Surrogate-model predictions (not calculations):

With ML-r²SCAN, we obtain for arsenopyrite AsFeS a mean phonon frequency of 283 cm-1.
Calculations on AgCa2O4 [No. 122] with ML-r²SCAN yield a mean phonon frequency of 294 cm-1.
With ML-r²SCAN, we obtain for LiOs5Ta4 [No. 12] a mean phonon frequency of 177 cm-1.
With ML-r²SCAN, we obtain for SrCa3P8O24 [P1] a mean phonon frequency of 513 cm-1.
With ML-r²SCAN+rVV10, we obtain for AlGa3Ir2Se6 [No. 140] a mean phonon frequency of 168 cm-1.
Calculations on Cs2Zn2(CO3)3 [I213] with ML-r²SCAN yield a mean phonon frequency of 499 cm-1.
With ML-r²SCAN, we obtain for MgO11P2Pb2Zn2 [No. 62] a mean phonon frequency of 407 cm-1.
With ML-r²SCAN+U, we obtain for HfO6PdPt2 [No. 65] a mean phonon frequency of 377 cm-1.
With ML-r²SCAN, we obtain for NaScTe4Zn2 [No. 121] a mean phonon frequency of 124 cm-1.
Calculations on BrLuO [No. 129] with ML-r²SCAN+rVV10 yield a mean phonon frequency of 238 cm-1.
Calculations on MgZn3O4 [Pmn21] with ML-r²SCAN yield a mean phonon frequency of 340 cm-1.
With ML-r²SCAN, we obtain for Ta4CP [C2/m] a mean phonon frequency of 251 cm-1.
Calculations on OsP2 [No. 62] with ML-r²SCAN+rVV10 yield a mean phonon frequency of 305 cm-1.
Calculations on Mg6FeVO8 [P4/mmm] with ML-r²SCAN+U yield a mean phonon frequency of 374 cm-1.
Calculations on Ba3Ga2Ge4O14 [P321] with ML-r²SCAN yield a mean phonon frequency of 361 cm-1.
Calculations on CdMg30O32Zn [No. 123] with ML-r²SCAN yield a mean phonon frequency of 391 cm-1.